Machine-learning estimates, not calculations

crystal  functional  interface separation energy [J/m²]
tetragonal Ta2Ni(101) grown on hexagonal Sm(0001)  ML-estimated r²SCAN+rVV10  3.38
Pm-3m SrHg(110) on Fm-3m TaC(100)  ML-estimated r²SCAN+rVV10  1.39